Rough figures, taken from calculations and perturbed at random

| Crystal | Symmetry | System | Functional | Remark | ε(2-/3-) − Ev [eV] |
|---|---|---|---|---|---|
| monoclinic hafnium(IV) oxide | P21/c | defect pair of tungsten replacing hafnium and carbon replacing oxygen | approximate DFT-HSE06 | C_O–W_Hf can rearrange into a lower defect | 5.44 |